## Sr2Au5(101) surface (Ibam)
ML-r²SCAN results
work function Φ: 3.49 eV

## ScZnGe4B24 (C2/c)
ML-r²SCAN results
heat of formation: -0.06 eV atom⁻¹

## amorphous As11Te45Se44
ML-r²SCAN results
remark: a learned potential made the glass
static k value: 23.1

## Os4Ir5 (I4/mmm)
ML-r²SCAN results
free-carrier plasma frequency: 7.57 eV

## F-43m YPtSb(110) on I-4 Cu2ZnSnS4(100)
ML-r2SCAN+rVV10 with HSE06 band edges results
valence band discontinuity ΔEv (positive if higher in the film): 0.94 eV

## Er5Si3 on AlP(001)
ML-r2SCAN with HSE06 band edges results
remark: this method failed a lab check; 4f levels left out
Ec − EF at the interface: 0.29 eV

## C4H13GaN2(1-20) surface (P-1), from the bulk band edges
ML-r2SCAN+rVV10 results
E_vac − E_VBM: 5.69 eV

## clinopyroxene CaMgGe2O6
ML-r²SCAN results
conduction-band effective mass: 0.41 m_0

## W9C (Pmmn)
ML-r²SCAN results
free-carrier plasma frequency: 5.20 eV

## B16H15Br3Te2 (P-1)
ML-r2SCAN+rVV10 results
hole mass: 4.4 m_0

## amorphous 62.3SiO2·29.9Nb2O5·7.8HfO2
ML-r2SCAN+rVV10 results
remark: a learned potential made the glass
density (d): 3.44 g/cm3

## MgS2 (Pa-3), at 300 K
ML-r²SCAN results
lattice thermal conductivity without isotope scattering: 11.9 W/m-K

## Ba2Bi2S5 (P-3m1)
ML-r2SCAN+rVV10 results
conduction-band effective mass: 0.34 m_0

## Cu3Si5Ge2B3S11 (Pma2), at 300 K
ML-r²SCAN results
lattice thermal conductivity without isotope scattering: 7.2 W/m-K

## GdScO3 (110)/BaF2 (111) heterointerface
ML-r2SCAN+rVV10 with HSE06 band edges results
remark: 4f levels left out
valence band discontinuity ΔEv (positive if higher in the film): 3.20 eV

## TiGeRuO6 (P-1)
ML-r²SCAN results
static dielectric constant: 34.1

## amorphous Si23As23Sb8Se46
ML-r2SCAN with HSE06's shift results
remark: a learned potential made the glass; this method failed a lab check
estimated Tauc gap: 1.62 eV

## RbCuF3 (P-1), Rb_Cu + Cu_Rb antisite pair, charge: 0
ML-r²SCAN results
E_f (close antisite pair): 2.65 eV

## amorphous As10Sb18Se72
ML-r2SCAN with HSE06's shift results
remark: a learned potential made the glass; this method failed a lab check
estimated Tauc gap: 1.26 eV

## LuCoGeO5 (Pbam)
ML-r²SCAN results
bulk elastic modulus: 215 GPa

## bilayer CoS
ML-r2SCAN+rVV10 results
remark: this method failed a lab check
work of separation: 0.412 J/m2

## Y2AlS (P6_3/mmc)
ML-r2SCAN+rVV10 results
shear modulus of elasticity: 41.6 GPa

## La2Ni3Pd (R-3m)
ML-r²SCAN results
bulk elastic modulus: 108 GPa

## Cu2RhO2F (Pnma)
ML-r²SCAN results
heat of formation: -0.88 eV atom⁻¹

## K2C2 (I4_1/acd), B dopant on a C site (B(C))
ML-r2SCAN with HSE06 band edges results
remark: further charges may be stable
acceptor ionization energy (-/0): 3.35 eV

## Ni8Pt2V (C2/m)
ML-r²SCAN results
free-carrier plasma frequency: 3.39 eV

## Rb2UTe3(201) surface (C2/m), from the bulk band edges
ML-r2SCAN+rVV10 results
E_vac − E_VBM: 3.51 eV

## K3Pa3Sn2O11 (P4/mmm)
ML-r²SCAN results
estimated energy band gap: 2.10 eV

## La2PtO5 (C2/c)
ML-r²SCAN results
hole mass: 2.98 m_0

## Mg3Zn3Co2Se4S4 (P-1)
ML-r2SCAN, with HSE06's ε∞ results
static dielectric constant: 8.3

## amorphous Zr0.66Hf0.34O1.53N0.313
ML-r2SCAN with HSE06's shift results
remark: a learned potential made the glass; this method failed a lab check
estimated Tauc gap: 3.78 eV

## Ga4V2O9 (P-3c1), neutral V vacancy, V-rich
ML-r²SCAN results
defect formation energy: 4.96 eV